Machine-learning estimates, not calculations

crystal  functional  work of separation [J/m²]
DyH2(110)/CuMnAs(001) stack  surrogate r²SCAN+rVV10  2.2